HgBe7Te8 (space group Pm, No. 6), O_{i} center by an ML model of the study of a defect (r2SCAN, against HSE06's band edges) (remark: further charges may be stable) -> defect formation energy at mid-gap under the most favorable growth conditions 2.4 eV
InGaAlSb3 (space group Imm2, No. 44), Cr_{Al} center, in the growth that favours it most by ML-r2SCAN+rVV10 with HSE06 band edges (remark: further charges may be stable) -> defect formation energy at mid-gap 1.3 eV
Bi2Se2S (space group R3m, No. 160), P_{S} center, in the growth that favours it most by ML-r2SCAN+rVV10 with HSE06 band edges (remark: further charges may be stable) -> defect formation energy at mid-gap 1.0 eV
Gd7Hf2Fe7PbN7O12 (space group F222, No. 22), Cl_{i} center by an ML model of the study of a defect (r2SCAN, against HSE06's band edges) (remark: further charges may be stable) -> defect formation energy at mid-gap under the most favorable growth conditions 3.4 eV